Estimates from a network trained on simulations for materials that may not exist (not simulated directly).

When the (10-1) surface of Pb2TmSbO6 (C2/m) is calculated with ML-r2SCAN (remark: 4f levels left out), the ionisation energy is 5.56 eV.